Estimates, from a fitted model

For each compound: ML-estimated heat of formation [eV/atom]; ML-estimated melting point [K]; ML-estimated bulk modulus [GPa]; ML-estimated atomic volume [Å³]
Nd2Ge2O7: -2.90 1739 133 13.26
Eu4GeTe4: -1.59 1561 34.8 33.7
CaH4(FO)2: -2.07 625 38.2 9.33
GeH12Sr2Zn2: -0.20 703 33.9 10.97
SiPb3I10: -0.51 597 13.2 41.2
SbSe: -0.23 886 39.8 27.4
Ca3Pr2ZnTe3O13: -2.48 1411 66 15.38
FeCu2SnO4: -1.28 1346 128 12.65